Estimated by a model fitted to DFT

Crystal, Theory, Work of interfacial separation [J m-2]
Ni2Si(100) [Pnma] with a HfSi(001) [Pnma] overlayer, ML-r²SCAN+rVV10, 4.14